Formula, Space group, Theory, Size of the spin polarisation at Fermi level [%]
PtSn3Ni3InY3, "I-43m, #217", ML-DFT-r2SCAN, 6.0
AuRu2OsGeSc3, P21, ML-DFT-r2SCAN, 2.7
Y2MnRh5B2, I4/mmm, ML-DFT-r2SCAN, 1.4
SiIr7, "Fm-3m, #225", ML-DFT-r2SCAN, 4.7